Surrogate-model predictions

| Formula | Symmetry | Case | Functional | Remark | Result |
|---|---|---|---|---|---|
| 4H-SiC | - | interstitial Cr atom directly beside an empty Si lattice site | ML-HSE06 | shallow levels aren't counted | energy of the +1/0 transition above the valence band top 0.91 eV |
| monoclinic HfO2 | P21/c | F on O's site next to Nb on Hf's site | estimated HSE06 | - | E_B (neutral) 1.45 eV |
| α-Al2O3 | - | Si_O-Co_i complex | surrogate HSE06 | - | fixed-charge binding energy (q = -1) 2.16 eV |
| GeO2 | P42/mnm | migration of interstitial Co, rutile, charge +3 | surrogate r2SCAN | - | rate-limiting migration barrier 1.99 eV |
| bulk hexagonal BN | - | Mn on B's site next to Si on B's site | surrogate HSE06 | shallow levels aren't counted | -1/-2 level relative to the VBM 4.73 eV |
| YOF | R-3m | +1 state of interstitial Br atoms, rhombohedral | estimated r2SCAN | - | hopping barrier for long-range diffusion 1.36 eV |
| MgO | - | Na_i in charge state +1, rock-salt | ML-r2SCAN | - | activation energy for migration 1.07 eV |
| wurtzite GaN | P63mc | C_Ga-C_i complex | estimated HSE06 | - | binding energy (positive if they attract) (C_Ga(+1) + C_i(-1) → C_Ga–C_i(0)) 3.41 eV |
| β-Ga2O3 | - | first-neighbour pair formed by P at a site normally held by O and Y at a site normally held by Ga | ML-estimated HSE06 | shallow levels aren't counted | +1/0 ionization level above the VBM 2.7 eV |
| AlAs | F-43m | vacancy-mediated carbon diffusion, zinc-blende, on As's site, paired with a vacancy of As, charge 0 | surrogate r2SCAN | - | activation energy for migration 2.61 eV |
| 2H-WSe2 | P63/mmc | vacancy of Se next to interstitial vanadium (V, which isn't a vacancy) | ML-predicted HSE06 | shallow levels aren't counted | trap level E<sub>t</sub> − E<sub>v</sub> (2+/+) 0.02 eV |
| ZrN | Fm-3m | Ru(N) diffusing via V(N), rock-salt | ML-estimated r2SCAN | - | long-range migration barrier 3.86 eV |
| zinc-blende GaAs | - | Mg_Ga-Mg_Ga pair | estimated HSE06 | - | complex binding energy with E_F at mid-gap -0.32 eV |
| fluorite CaF2 | - | interstitial Cr atom directly beside Na substituting for Ca | ML-HSE06 | shallow levels aren't counted | transition level above valence band (-1/-2) 9.19 eV |
| rutile TiO2 | - | Li_Ti-N_O pair | surrogate HSE06 | shallow levels aren't counted | (+1/-4) level measured from the valence band maximum 1.89 eV |
| HfZrO4 | Pc | substitutional calcium on the zirconium sublattice next to scandium in place of one hafnium atom, an ordered alloy | ML-HSE06 | - | fixed-charge binding energy for Ca_Zr(0) + Sc_Hf(+1) → Ca_Zr–Sc_Hf(+1) 0.96 eV |